Estimates for ideal, clean interfaces

## V3Sn(100)/Pd7Se2(001)
ML-r²SCAN+rVV10 results
W_sep: 3.8 J/m²

## I-4 BAsO4(100) on P212121 Ag2SiO3(001)
ML-r²SCAN+rVV10 results
W_sep: 1.67 J/m²

## Pm-3m ZrRu(110) on P42/m PdS(101)
ML-r²SCAN+rVV10 results
remark: this method failed a lab check: work of separation
W_sep: 3.11 J/m²

## α-W(110)/ScPt3(110)
ML-r²SCAN+rVV10 results
W_sep: 5.23 J/m²

## Fm-3m NdTe(100) on P4/mmm TiAlN2(001) [rock salt (100)]
ML-r²SCAN+rVV10 results
W_sep: 1.09 J/m²

## CaAgAs(0001)/SrZn2P2(0001)
ML-r²SCAN+rVV10 results
W_sep: 0.79 J/m²

## YNi2(110)/Ti2O(0001)
ML-r²SCAN+rVV10 results
W_sep: 4.39 J/m²

## Cmcm Y3Ge4(001) on Pcca BiGaO3(100)
ML-r²SCAN+rVV10 results
remark: this method failed a lab check: work of separation
W_sep: 2.29 J/m²

## orthorhombic perovskite-structured LaGaO3(010) with a Ca(111) overlayer
ML-r²SCAN+rVV10 results
remark: this method failed a lab check: a work of adhesion's change between two substrates
W_sep: 3.34 J/m²

## Fm-3m Pd(110) on Pnma MoO3(100)
ML-r²SCAN+rVV10 results
remark: this method failed a lab check: work of separation
W_sep: 1.05 J/m²

## P63/mcm Ta5N6(0001) on Fm-3m K2Se(111)
ML-r²SCAN+rVV10 results
remark: this method failed a lab check: work of separation
W_sep: 1.88 J/m²

## Pm-3m NbIr3(110) on Pnma LaGaO3(001)
ML-r²SCAN+rVV10 results
remark: this method failed a lab check: work of separation
W_sep: 2.46 J/m²